* SrGe7Hf12O32(0 0 1) slab [Cm]: ML-r2SCAN+rVV10 surface formation energy 0.44 J m-2
* amorphous Si50Sc27Ta16Ti7 oxide: ML-r²SCAN (remark: a learned potential made the glass) estimated band gap (tail states included) 3.57 eV
* Gd10InAg2BS23 [Pm]: ML-HSE electronic part of the relative permittivity (ε_el) 6.85
* K0.5Na0.5NbO3/LaGa0.5Sc0.5O3 heterojunction, strained to BiScO3 (001): an ML model of a dielectric-dependent hybrid with spin–orbit coupling (remark: this method failed a lab check) barrier height for electrons going from K0.5Na0.5NbO3 to LaGa0.5Sc0.5O3 3.35 eV
* Rh alloyed with Pd (T = 800 K): ML-r²SCAN grain boundary segregation free energy -0.24 eV
* Mg3Be7H20 (magnesium beryllium hydride) [P2_1]: ML-r²SCAN estimated energy band gap 5.04 eV
* Al10V5Cr3Fe6 [I4/mmm], neutral Fe vacancy, Fe-rich: ML-r²SCAN defect formation enthalpy ΔH_f 0.99 eV
* intermetallic Ti5AlSn3 [P6/mmm]: ML-r²SCAN elastic shear modulus 80 GPa
* AlAs(110) [F-43m]/Cu3TaSe4(110) [P-43m] stack, coincidence cell 2: ML-r2SCAN+rVV10 with HSE06 band edges barrier height for holes going from AlAs to Cu3TaSe4 0.09 eV
* Bi2O2Te(112) [I4/mmm]/LiCl(100) [Fm-3m] stack: ML-r2SCAN+rVV10 with HSE06 band edges barrier height for holes going from Bi2O2Te to LiCl 3.00 eV
* cubic cadmium indium sulfide, substitutional Mg impurity at the In site: ML-HSE (remark: further charges may be stable) charge-state transition level (0/1-) referenced to the VBM 0.26 eV
* NaSbTe3O12·H2O [P1]: ML-HSE estimated energy band gap 2.82 eV
* KVO3·H2O [Pna21], (100) surface: ML-r²SCAN surface formation energy 0.28 J m-2
* PtO2 (platinum(IV) oxide) [Pnnm]: ML-r²SCAN electronic part of the relative permittivity (ε_el) 12.9
* Ca3Au2Al7 [R-3m]: ML-r²SCAN plasma energy 4.88 eV
* Ag4Co5O10 [Cc], (010) surface: ML-r²SCAN ionization energy 5.01 eV